crystal & symmetry & case & theory & H adsorption energy (r2SCAN) [eV] \\
\hline
Ca2Si3C4 & P63/mmc & (0001) surface & ML-r2SCAN & -0.80 \\